We used a machine-learned model to estimate what the named method would give for every value below; these are not calculations or measurements. Some random noise has been added.

Modelling an interstitial Al atom at the a-Al$_{2}$Hf$_{2}$O$_{7}$/Si(001) interface (remark: an idealized interface; a learned potential made the glass) with estimated r²SCAN, one finds that the bulk-to-interface transfer energy (dopant energy at the best interface site minus that in the semiconductor) is about -3.20 eV.
The work of separation after relaxation obtained with estimated r2SCAN+rVV10 for an interface holding O at 12.4 atoms per nm² between Ca(111) and Ti-terminated Ti$_{2}$AlC(0001) (211 MAX type) (remark: this method has passed no lab check, and failed one on pairs that react) is about 3.1 J/m2.
System: the (Ta<sub>i</sub> + As<sub>Si</sub>) complex in diamond cubic elemental silicon; functional: estimated HSE06; complex binding energy (neutral pair from neutral constituents, energy released on pairing): 0.19 eV.
Note on interstitial O at the Si(001) face beneath a layer of Ti$_{2}$Cu$_{3}$ (remark: an idealized interface): dopant segregation energy with estimated r²SCAN is about -0.5 eV.
Method: estimated HSE06; property: binding energy (positive if they attract) (between neutral defects); structure: Ca on Ge's site next to Sc on Ge's site in zinc-blende SiGe (F-43m, an ordered alloy); value: 1.8 eV.
The work of separation after relaxation for the Ag(001)-on-RuB$_{2}$(110) (ruthenium diboride type) interface carrying 9.9 atoms of Cl per square nanometre (remark: not checked against measurements), according to estimated r²SCAN, is about 0.8 J/m2.
At the estimated HSE06 level, the binding energy (positive if they attract) (between neutral defects) for the $\mathrm{Mg_{Al}}$-$\mathrm{Nb_{La}}$ complex in rhombohedral lanthanum aluminate (R$\bar{3}$c) is about 4.5 eV.
Within estimated HSE06, the pairing energy (neutral pair from neutral constituents, positive if bound) for a nearest-neighbor Ni$_{Ge}$–F$_{i}$ pair in zinc blende SiGe (F$\bar{4}$3m, ordered alloy) comes to 0.9 eV.
Our estimated r²SCAN estimate of the relaxed separation work (lower of the values for leaving the impurity on the film or on the substrate) for the Rh(001)/ScPO$_{4}$(100) (zircon type) interface with O at a coverage of 1/2 ML (remark: not checked against measurements) is 0.4 J/m2.
The value we adopt for the estimated HSE06 binding energy (positive if they attract) (between neutral defects) of a P<sub>O</sub>-v<sub>O</sub> pair in monoclinic HfO<sub>2</sub> is about 3.64 eV.
In estimated r²SCAN, the interface segregation energy (referenced to the dopant inside the semiconductor, negative if the best interface site attracts it) associated with an extra Cl atom between lattice sites at the interface that Si(001) forms with Zr$_{5}$Ge$_{3}$ (remark: an idealized interface) is about -3.99 eV.
Here the sequential binding energy (energy with which the preformed neutral cluster holds one further neutral interstitial) for an extra O atom between lattice sites held at a monovacancy with four S substituted in its first shell in α-Ge is given by estimated HSE06 as 1.41 eV.
The estimated HSE06 binding energy of the complex (> 0 is attractive) for neutral pair from neutral constituents for a defect pair of a zinc interstitial and hydrogen in an interstitial position in cubic zinc selenide is 2.1 eV.
Checked the estimated HSE06 binding energy (positive if they attract) (between neutral defects) for the (V_O + Mg_Zr) complex in zircon (ZrSiO4) and got about 6.3 eV.
Estimated r²SCAN puts the relaxed separation work (lower of the values for leaving the impurity on the film or on the substrate) for a layer of Co(0001) on a substrate of TiC(110) (rock salt type) with 9.5e14 N atoms per square centimetre sandwiched between them (remark: not checked against measurements) at 3.6 J/m2.
